ML estimates for possibly hypothetical materials:

ML-r2SCAN with HSE06 band edges run on Ba3W2O9 (R-3c), Pr_Ba center, defect formation energy minimized over growth conditions (remark: further charges may be stable) finished: formation energy with the Fermi level at midgap = -0.1 eV